# ML estimates for possibly hypothetical materials (not simulated directly)

| Formula | Functional | Remark | n-SBH [eV] |
|---|---|---|---|
| yttrium monosilicide (111) [Cmcm]/SiC2N4 (110) [Pn-3m] contact | ML-r2SCAN+rVV10 with HSE06 band edges | this method failed a lab check | 2.41 |
| I4/mmm MoSi2(001) on R-3m RbLaSe2(0001) | ML-r2SCAN+rVV10 with HSE06 band edges | this method failed a lab check | 2.76 |
| cobalt disilicide (110) [Fm-3m]/Bi2Al4O9 (001) [Pbam] contact | ML-r2SCAN+rVV10 with HSE06 band edges | this method failed a lab check | 1.87 |
| Nb4O5 (201) [P4_2/nmc]/carbon (110) [Fd-3m] contact | ML-r2SCAN+rVV10 with HSE06 band edges | this method failed a lab check | 4.12 |
| Pm-3m ZrRu(111) on P42/mnm MgF2(110) | ML-r2SCAN+rVV10 with HSE06 band edges | this method failed a lab check | 2.26 |
| ruthenium aluminide (110) [Pm-3m]/ZnPtF6 (12-32) [R-3] contact | ML-r2SCAN+rVV10 with HSE06 band edges | this method failed a lab check | 1.08 |
| potassium (110) [Im-3m]/indium monoselenide (0001) [P6_3/mmc] contact | ML-r2SCAN+rVV10 with HSE06 band edges | this method failed a lab check | 0.00 |
| actinium (110) [Fm-3m]/La4O4Se3 (110) [Amm2] contact | ML-r2SCAN+rVV10 with HSE06 band edges | this method failed a lab check | 0.15 |